Values estimated by a neural network (not first-principles results).

BaBr4 in P-1 was studied in ML-r2SCAN+rVV10 shifted to the HSE06 gap, where its Abbe no. equals 6.

Within ML-r2SCAN+rVV10 with independent particles and HSE06's gap, LaSBr in #59 is found to have an Abbe no. of 17.

Within ML-r2SCAN shifted to the HSE06 gap, Cs3Sr3Pb2F13 in #225 is found to have an Abbe no. of 49.

Within ML-r2SCAN shifted to the HSE06 gap, YMo2SbO9 in #15 is found to have an Abbe no. of 22.

Within ML-r2SCAN+rVV10 shifted to the HSE06 gap, ordered Cs0.25Li0.75I in #6 is found to have an Abbe no. of 28.

Within ML-r2SCAN+rVV10 shifted to the HSE06 gap, C14H10AgN5O3S2 in #13 is found to have an Abbe no. of 12.

Within ML-r2SCAN+rVV10 shifted to the HSE06 gap, C13H13NO6 in #2 is found to have an Abbe no. of 14.

Within ML-r2SCAN shifted to the HSE06 gap, thio-LISICON Li4GeS4 is found to have an Abbe no. of 20.

LaCoFe5O10 in #14 was studied in ML-r2SCAN+U shifted to the HSE06 gap, where its Abbe no. equals 12.

Within ML-r2SCAN shifted to the HSE06 gap, AgPdF3 in #2 is found to have an Abbe no. of 10.

Ba6Mg7H26 in Immm was studied in ML-r2SCAN shifted to the HSE06 gap, where its Abbe no. equals 21.

RaIn3Cu3PF25 in #1 was studied in ML-r2SCAN shifted to the HSE06 gap, where its Abbe no. equals 9.

Ag3PbIn3O8 in R-3m was studied in ML-r2SCAN shifted to the HSE06 gap, where its Abbe no. equals 16.

RbGa(NH2)4 in #85 was studied in ML-r2SCAN+rVV10 shifted to the HSE06 gap, where its Abbe no. equals 44.

Within ML-r2SCAN+rVV10 shifted to the HSE06 gap, C4H9N3O6 in P1 is found to have an Abbe no. of 53.

Within ML-r2SCAN shifted to the HSE06 gap, Mg3CrN4 in #12 is found to have an Abbe no. of 7.

W6O11Cl2 in #63 was studied in ML-r2SCAN+rVV10 shifted to the HSE06 gap, where its Abbe no. equals 10.

Within ML-r2SCAN shifted to the HSE06 gap, Pb5Nb3O12F in #176 is found to have an Abbe no. of 23.

SrVO2(PO4) in #148 was studied in ML-r2SCAN shifted to the HSE06 gap, where its Abbe no. equals 15.

Within ML-r2SCAN+rVV10 shifted to the HSE06 gap, C15H9Br3N2I2 in #1 is found to have an Abbe no. of 14.

Sc3S2Cl5 in #62 was studied in ML-r2SCAN shifted to the HSE06 gap, where its Abbe no. equals 15.

K2LiFe2As3O12 in #2 was studied in ML-r2SCAN+U shifted to the HSE06 gap, where its Abbe no. equals 25.

KMgFeF6 in #1 was studied in ML-r2SCAN+U shifted to the HSE06 gap, where its Abbe no. equals 55.

Within ML-r2SCAN+U shifted to the HSE06 gap, Mg2Be2InGe2O10 in #14 is found to have an Abbe no. of 15.